Approximate values from a learned model (not first-principles results):

NaAgTcF$_6$ (space group P$\bar{3}$1c, trigonal) by ML-r²SCAN => m$_e$* 21.5 m₀
Rb$_4$Mg$_2$S$_5$ (space group P1, triclinic) by ML-r2SCAN+rVV10 => m$_e$* 0.66 m₀
Ag2Al2O3Te (space group C2), N on Te's site, in the growth that favours it most by ML-r2SCAN with HSE06 band edges (remark: further charges may be stable) => formation energy (E$_F$ = E$_g$/2) 3.92 eV
Ca$_3$Be$_6$Si$_5$Sn$_3$As$_{16}$ (space group P$\bar{3}$, trigonal) by ML-r²SCAN => shear elastic modulus 43.2 GPa
Sc4Al2Zn13Sn (space group R3m) by ML-r²SCAN => shear elastic modulus 51 GPa
AgCu$_3$O$_2$ (space group R$\bar{3}$m, rhombohedral), point defect C$_{\mathrm{O}}$ by ML-HSE06 (remark: further charges may be stable) => ε(0/−1) − E$_v$ 1.20 eV
Ba$_2$LuZrHO$_5$ (space group Cm, monoclinic) by ML-r2SCAN0 => E$_{form}$ -3.16 eV atom⁻¹
Mn$_2$AlC (space group P6$_3$/mmc, hexagonal), (10$\bar{1}$3) surface plane by ML-r²SCAN => surface energy 1.86 J/m²
AgZn$_2$AlO$_4$ (space group I$\bar{4}$2m, tetragonal), point defect Ca$_{\mathrm{Ag}}$ by ML-r2SCAN with HSE06 band edges (remark: further charges may be stable) => ε(+1/0) − E$_v$ 2.08 eV
CuZn (110)/PdCoO$_2$ (01$\bar{1}$2) (delafossite structure) stack by ML-r2SCAN+rVV10 (remark: this method failed a lab check) => work of interfacial separation per unit area 1.99 J/m²
BaNp(BiO$_4$)$_2$ (space group P2$_1$/m, monoclinic) by ML-r²SCAN => estimated energy gap 0.48 eV
Ba$_2$CeZnS$_5$ (space group Cmc2$_1$, orthorhombic), (310) surface plane by ML-r2SCAN+rVV10 => ionisation energy 4.95 eV